ML estimates for known or invented materials (not calculations).

When I41md TaP(001) on Pnnm OsAs2(010) is calculated with ML-r2SCAN+rVV10 (remark: this method failed a lab check), the interfacial work of separation is 3.58 J/m^2.
We ran ML-r2SCAN+rVV10 on a Zr3Te(110)/Mg3Sb2(10-11) junction (remark: this method failed a lab check) and found that its interfacial work of separation is 2.02 J/m^2.
When a Cu(100)/HfS3(001) junction is calculated with ML-r2SCAN+rVV10 (remark: this method failed a lab check), the interfacial work of separation is 1.37 J/m^2.
When a NdAlO3(10-14)/KHgF3(110) junction is calculated with ML-r2SCAN+rVV10 (remark: this method failed a lab check), the interfacial work of separation is 1.87 J/m^2.